Rh (111) bonded to PbF₂ (110) (fluorite type) | ML-r2SCAN+rVV10 with HSE06 band edges | Schottky barrier to the conduction band 2.71 eV
Tl (0001) bonded to SiC (110) (zinc blende structure) | ML-r2SCAN+rVV10 with HSE06 band edges | Schottky barrier to the conduction band 0.57 eV
Ce (001) bonded to Hf-ended SrHfO₃ (010) (orthorhombic perovskite type) | ML-r2SCAN+rVV10 with HSE06 band edges | Schottky barrier to the conduction band 1.14 eV
Zr (0001) bonded to KCl (110) (rock salt type) | ML-r2SCAN+rVV10 with HSE06 band edges | Schottky barrier to the conduction band 1.38 eV
Sn (100) bonded to LiF (110) (rock salt type) | ML-r2SCAN+rVV10 with HSE06 band edges | Schottky barrier to the conduction band 6.11 eV
Sn (100) bonded to Na₂O (110) (antifluorite type) | ML-r2SCAN+rVV10 with HSE06 band edges | Schottky barrier to the conduction band 0.52 eV
Os (0001) bonded to ScPO₄ (100) (zircon type) | ML-r2SCAN+rVV10 with HSE06 band edges | Schottky barrier to the conduction band 2.40 eV
La (111) bonded to B₂O₃ (01−11) (trigonal boria type) | ML-r2SCAN+rVV10 with HSE06 band edges | Schottky barrier to the conduction band 2.42 eV